Learned estimates of DFT results for real and hypothetical materials (not first-principles results).

ML-r2SCAN+rVV10 with HSE06 band edges predicts that the point defect As_Mg in orthorhombic ordered Mg0.5Zn0.5As (P2_12_12_1) (in the growth that favours it most) (remark: further charges may be stable) has a defect formation energy ΔHD,q (q = 0, EF = EV) of 1.8 eV. ML-r2SCAN with HSE06 band edges predicts that the point defect Co_La in rhombohedral LaOF (R-3m) (in the growth that favours it most) (remark: further charges may be stable) has a defect formation energy ΔHD,q (q = 0, EF = EV) of 1.9 eV. ML-r2SCAN with HSE06 band edges predicts that the point defect S_Se in cubic ordered Zn0.25Mg0.75Se (P-43m) (in the growth that favours it most) (remark: further charges may be stable) has a defect formation energy ΔHD,q (q = 0, EF = EV) of 0.2 eV. ML-r2SCAN with HSE06 band edges gives P on Se's site in LaAlSe2 (Pm) (in the growth that favours it most) (remark: further charges may be stable) a defect formation energy ΔHD,q (q = 0, EF = EV) of 0.7 eV. ML-r2SCAN with HSE06 band edges predicts that the point defect O_i in hexagonal YRhO3 (P6_3cm) (in the growth that favours it most) (remark: further charges may be stable) has a defect formation energy ΔHD,q (q = 0, EF = EV) of 2.3 eV. ML-r2SCAN+rVV10 with HSE06 band edges predicts that the point defect Mg_In in rhombohedral CdInAsS (R3m) (in the growth that favours it most) (remark: further charges may be stable) has a defect formation energy ΔHD,q (q = 0, EF = EV) of 1.6 eV. ML-r2SCAN with HSE06 band edges gives the point defect Al_Si in trigonal Sr3Ga3SbSi2O14 (P321) (in the growth that favours it most) (remark: further charges may be stable) a defect formation energy ΔHD,q (q = 0, EF = EV) of 1.7 eV. ML-r2SCAN+rVV10 with HSE06 band edges gives interstitial Ag in TiS2 (R-3m) (in the growth that favours it most) (remark: further charges may be stable) a defect formation energy ΔHD,q (q = 0, EF = EV) of 0.7 eV. ML-r2SCAN with HSE06 band edges predicts that the point defect C_O in orthorhombic RhPO4 (Cmcm) (in the growth that favours it most) (remark: further charges may be stable) has a defect formation energy ΔHD,q (q = 0, EF = EV) of 5.3 eV. ML-r2SCAN with HSE06 band edges gives the point defect H_i in tetragonal CdP2 (P4_32_12) (in the growth that favours it most) (remark: further charges may be stable) a defect formation energy ΔHD,q (q = 0, EF = EV) of 2.2 eV. ML-r2SCAN+rVV10 with HSE06 band edges gives the point defect Ba_Rb in trigonal KRb2InSb2 (P3) (in the growth that favours it most) (remark: further charges may be stable) a defect formation energy ΔHD,q (q = 0, EF = EV) of 0.6 eV. ML-r2SCAN+rVV10 with HSE06 band edges gives the point defect Pb_Sc in rhombohedral ScSb3S6 (R-3m) (in the growth that favours it most) (remark: further charges may be stable) a defect formation energy ΔHD,q (q = 0, EF = EV) of 0.9 eV.